Values estimated by a neural network for real and hypothetical materials (not calculations):

When N replacing O in CaSeO4 (calcium selenate) in I41/a is calculated with ML-r2SCAN with HSE06 band edges (remark: further charges may be stable), the transition level above valence band (+1/0) is 2.37 eV. When GeSn (3.125% Sn)/Al0.0625Ga0.9375As0.5625P0.4375, (001) orientation, at the in-plane lattice constant of GaAs is calculated with ML-HSE06 with spin–orbit coupling (remark: this method failed a lab check), the hole barrier from the first layer into the second is 0.81 eV. When ordered Mg0.5Cd0.5Te in P3m1 is calculated with ML-r2SCAN+rVV10 (remark: without LO-TO splitting), the top optical phonon is 248 cm-1. We ran ML-DFT (r2SCAN) on ordered Sn0.25Si0.75 in P1 and found that its shear modulus is 53 GPa. When SeCrPt2Sn2 in Pm is calculated with ML-hybrid DFT (HSE06), the estimated band gap is 0.00 eV. When body-centered cubic Mo(110) on a tetragonal Bi2O2Te(101) substrate is calculated with ML-r2SCAN+rVV10 with HSE06 band edges (remark: this method failed a lab check), the electron barrier is -0.63 eV. We ran ML-GW (G0W0@r2SCAN) on ZnPdPt2O6 in Cmmm and found that its estimated band gap is 1.77 eV. When the (20-1) surface plane of Nd2(CN2)3 (neodymium carbodiimide) in C2/m is calculated with ML-r2SCAN+rVV10 (remark: 4f levels left out), the ionization energy is 5.65 eV. We ran ML-r2SCAN+rVV10 on C10H10Br2Cu2Al2 in P-1 and found that its estimated band gap is 2.82 eV. We ran ML-r2SCAN+U on a Ti4O3(PO4)2(10-2) slab in P-1 and found that its ionization energy is 4.61 eV. We ran ML-DFT (r2SCAN) on Hf12Ga10Si5PtW2 in Fmm2 and found that its plasma frequency is 2.40 eV. When Sr2AgCuF8 in P-1 is calculated with ML-r2SCAN+U, the shear modulus is 24.3 GPa. We ran ML-r2SCAN with HSE06 band edges on the Ge(110)–MgEr interface (remark: this method failed a lab check; 4f levels left out) and found that its electron barrier is 0.55 eV. When MnZr/amorphous HfO2 is calculated with ML-DFT (r2SCAN) (remark: a learned potential made the glass; this method failed a lab check), the effective work function is 3.50 eV. We ran ML-r2SCAN with HSE06 band edges on N on O's site in TaC2O6 in P-4 (remark: further charges may be stable) and found that its transition level above valence band (+1/0) is 1.20 eV. When a Cu4InP10(11-20) slab in R3m is calculated with ML-RPBE, the adsorption energy of N by RPBE is 0.64 eV. We ran ML-r2SCAN+rVV10, averaged at 300 K on Ag2CdPbS4 in Pmn21 and found that its mean hole mass is 0.87 mₑ. We ran ML-DFT (r2SCAN) on the (110) surface of Ti2SiO6 in P42/mcm and found that its ionization energy is 7.84 eV. When Si replacing P in RuP2 (ruthenium diphosphide) in Pnnm (in the growth limit that most favours this defect) is calculated with ML-r2SCAN with HSE06 band edges (remark: further charges may be stable), the formation energy with Fermi level in mid gap is 0.97 eV. When Al3IrSi4 in Pm is calculated with ML-DFT (r2SCAN), the bulk modulus is 120 GPa. We ran ML-r2SCAN+rVV10 on a film of body-centered cubic Ta(110) on tetragonal CuGaTe2(110) (remark: this method failed a lab check) and found that its work of separation is 2.41 J/m². When non-crystalline Sn23Te13S64 (at.%) is calculated with ML-r2SCAN+rVV10 (remark: a learned potential made the glass), the Young's modulus is 21.5 GPa. We ran ML-r2SCAN with HSE06 band edges on the AlN(000-1)–CaGe2 interface (remark: this method failed a lab check) and found that its electron barrier is 3.07 eV. When a C15H16N2O5S(100) slab in P-1 is calculated with ML-r2SCAN+rVV10, the surface energy is 0.12 J/m2.